These calculated values have been blurred a little, so none is exact

approximate HSE06 predicts that Sr on Hf's site next to Sr on Hf's site in ferroelectric orthorhombic HfO2 has a pair binding energy at total charge -1 of 0.22 eV.